Sc₄Mg₃La₈Te₁₅ in P4/nmm, no. 129 by ML-r2SCAN+rVV10 => solar absorptance at zero transmittance 61.8 %